These calculated values have been blurred a little, so none is exact.

[approximate HSE06] The pairing energy (energy released on pairing) for neutral defects for O on N's site next to P on N's site in wurtzite GaN (P63mc) is 0.12 eV.
Modelling migration of the In_Ni–V_Ni pair in fcc Ni with approximate r²SCAN, one finds that the migration barrier in all three dimensions is about 1.7 eV.
What does approximate HSE06 give for the migration barrier along [0 0 1] of As migration by the interstitial mechanism in HfSiO4 (I41/amd, zircon-type, charge -1)? 0.28 eV.
The approximate HSE06 functional places the pairing energy (energy released on pairing) for neutral defects for Nb on Ti's site next to a vacancy of Sr in tetragonal SrTiO3 (I4/mcm) (remark: sensitive to the host's soft mode; the perfect host can distort, which the reference lacks; the host may rearrange around v_Sr(0)) at about 2.33 eV.
What does approximate r²SCAN give for the E(d = 4.91 Å) − E(nearest pair) for q = -1 (lowest found) of F_O-Ca_Zr in monoclinic ZrO2 (P2_1/c)? about 0.5 eV.
The predicted pairing energy (energy released on pairing) for (Ge_Si-F_i) (q = -1) formed from Ge_Si (q = 0) + F_i (q = -1) for F_i-Ge_Si in 4H-SiC, using approximate r²SCAN, is 0.12 eV.
